# Output of a DFT surrogate for real and hypothetical materials (not simulated directly)

Calculations on scandium palladium silicide (Sc3Pd4Si4) (Immm, orthorhombic) with ML-r²SCAN yield a phonon contribution to the Helmholtz free energy (T = 200 K) of 21 meV/atom.
Calculations on intermetallic Hf5VRu4 (P4/mmm, tetragonal) with ML-r²SCAN yield a slope of ln(magnetic moment) vs. ln(volume) of 1.4.
Calculations on intermetallic Nb5Co3 (P4/mmm, tetragonal) with ML-r²SCAN yield a ρλ product along the least favorable axis of 19 ×10⁻¹⁶ Ω m².
Calculations on AlCrRhO6 (P42nm) with ML-r²SCAN yield a C11 of 307 GPa.
With ML-r²SCAN, we obtain for Sr3Ta2Si2 (Immm) a widest phononic band gap of 51 cm⁻¹.
Calculations on intermetallic PtAg (P-6m2, hexagonal) with ML-r²SCAN+rVV10 yield an atomisation energy per atom of 4.6 eV atom⁻¹.
Calculations on ZnGa12Si3Ge5O35 (P-4, tetragonal) with ML-r²SCAN shifted to the HSE06 gap yield a c-axis refractive index at 589 nm of 1.8.
Calculations on intermetallic WGa5Al7 (Imm2, orthorhombic) with ML-r²SCAN yield a C66 of 58 GPa.
With ML-r²SCAN+U and HSE06, we obtain for cobalt iron tantalum oxide (Co2FeTa2O8) (C2/c, monoclinic) a maximum polar-mode LO frequency ω_LO of 821 cm⁻¹.
With ML-r²SCAN+U, we obtain for lead cobalt iridium oxide (Pb3CoIrO6) (C2/c, monoclinic) a phonon contribution to the Helmholtz free energy (T = 100 K) of 45 meV/atom.
With ML-r²SCAN, we obtain for NaUO2(BO3) (P2_1/c, monoclinic) (for T = 300 K) a coherences' conductivity κ_C as a percentage of total lattice thermal conductivity of 21.
Calculations on Sr35CaAl14Zn2Ga8 (I4/mcm, tetragonal) with ML-r²SCAN yield a C33 of 45 GPa.
Calculations on Sr4V3O10 (I4/mmm) with ML-r²SCAN yield a C11 of 300 GPa.
With ML-r²SCAN + SOC, we obtain for rubidium silver gold antimonide (Rb4AgAuSb2) (C2/m, monoclinic) a valence-band spin-splitting coefficient α of 0.000 eV Å.
Calculations on GaCrFeO6 (Pm) with ML-r²SCAN+U and HSE06 yield a maximum thickness-mode electromechanical coupling coefficient k_t² of 1.9 %.
Calculations on barium copper telluride (BaCuTe2) (P4/nmm, tetragonal) with ML-r²SCAN+rVV10 yield an imaginary relative permittivity (2nk) at 633 nm of 1.
With ML-r²SCAN, we obtain for MnTeN2 (P6_3/mmc, hexagonal) a C13 of 18 GPa.
Calculations on calcium silver yttrium telluride (Ca2AgYTe4) (P2/m, monoclinic) with ML-r²SCAN + SOC yield a spin-splitting parameter α of the conduction band of 0.000 eV Å.
With ML-r²SCAN, we obtain for intermetallic Hf3Ti3In2 (P-3m1, trigonal) a r.m.s. Fermi speed of 2.3 ×10⁵ m/s.
With ML-r²SCAN, we obtain for MgSn(AsO4)2 (C2/m) (at 300 K) a lattice thermal conductivity of a polycrystal with 100 nm grains of 6 W/m-K.
Calculations on intermetallic Ga3AuIn2 (Cmmm, orthorhombic) with ML-r²SCAN yield a r.m.s. Fermi speed of 12 ×10⁵ m/s.
Calculations on yttrium magnesium gold phosphide (YMgAuP2) (P3m1, trigonal) with ML-r²SCAN yield an estimated smallest direct gap of 1.1 eV.
Calculations on scandium aluminum iron silicide (Sc12Al7Fe4Si15) (Cm, monoclinic) with ML-r²SCAN (remark: probably metallic, and in good metals electrons carry most of the heat) yield a minimum lattice thermal conductivity of 1.5 W/m-K.
With ML-r²SCAN, we obtain for intermetallic MnZn (P4/mmm, tetragonal) a minimum plasma energy ħω_p of 4.4 eV.